formula  theory  remark  modulus of elasticity in tension [GPa]
amorphous Mg₀.₆₄Ti₀.₁₉Y₀.₁₇O₁.₂₇₅  ML-r2SCAN+rVV10  a learned potential made the glass  120
amorphous Si71La17B12 oxynitride with 33% N  ML-r2SCAN+rVV10  a learned potential made the glass  97
amorphous Te₀.₇Nb₀.₂₄Al₀.₀₆O₂.₀₉  ML-r2SCAN+rVV10  a learned potential made the glass  53
amorphous Ge₀.₁₁Si₀.₅₇Te₀.₀₇Se₀.₂₅  ML-r2SCAN+rVV10  a learned potential made the glass  56
amorphous Fe₀.₀₅Si₀.₁₅Se₀.₈  ML-r2SCAN+rVV10  a learned potential made the glass  12.7
amorphous Hf₀.₄Ta₀.₂₉Zr₀.₁₆Si₀.₁₅O₂.₁₄₅  ML-r2SCAN+rVV10  a learned potential made the glass  112
amorphous Mo₀.₇₄Si₀.₀₅B₀.₂₁  ML-r2SCAN  a learned potential made the glass; the modulus is about 15% above a fully relaxed glass's  219
amorphous Ni51Hf49  ML-r2SCAN  a learned potential made the glass; the modulus is about 15% above a fully relaxed glass's  99
amorphous Fe₀.₇₄Hf₀.₀₆B₀.₂  ML-r2SCAN  a learned potential made the glass; the modulus is about 15% above a fully relaxed glass's  167
amorphous In36Bi32Nb32 oxide  ML-r2SCAN+rVV10  a learned potential made the glass  71
amorphous Al₀.₄Zr₀.₂₇Hf₀.₁Sb₀.₂₃  ML-r2SCAN+rVV10  a learned potential made the glass  98
amorphous Ga₀.₂₃Sb₀.₂₉Te₀.₄₈  ML-r2SCAN+rVV10  a learned potential made the glass  27.8
amorphous Pb₀.₄₂S₀.₅₈  ML-r2SCAN+rVV10  a learned potential made the glass  23.3
amorphous Ta₀.₈₆W₀.₁₄O₂.₅₇  ML-r2SCAN+rVV10  a learned potential made the glass  80
amorphous Ga₀.₁₉Se₀.₈₁  ML-r2SCAN+rVV10  a learned potential made the glass  18.0
amorphous S₀.₄Se₀.₄Sr₀.₂  ML-r2SCAN+rVV10  a learned potential made the glass  20.1
amorphous Ge33Sb9Se22S36  ML-r2SCAN+rVV10  a learned potential made the glass  23.3
amorphous Sn₀.₇₇Al₀.₁₆Mg₀.₀₇O₁.₈₅  ML-r2SCAN+rVV10  a learned potential made the glass  135
amorphous La₀.₂₆As₀.₂₁S₀.₅₃  ML-r2SCAN+rVV10  a learned potential made the glass  39.7
amorphous Sn₀.₅₅Ge₀.₂₄W₀.₁₂Al₀.₀₉O₂.₀₇₅  ML-r2SCAN+rVV10  a learned potential made the glass  97
amorphous Hf₀.₆Si₀.₃₂Te₀.₀₈O₂  ML-r2SCAN+rVV10  a learned potential made the glass  101
amorphous W₀.₃₉Zn₀.₃₉Ga₀.₂₂O₁.₈₉  ML-r2SCAN+rVV10  a learned potential made the glass  54
amorphous Si₀.₄₃Hf₀.₂₄Al₀.₁₈Nb₀.₁₅O₁.₉₈₅  ML-r2SCAN+rVV10  a learned potential made the glass  84
amorphous Sb₀.₄₂S₀.₅₈  ML-r2SCAN+rVV10  a learned potential made the glass  19.4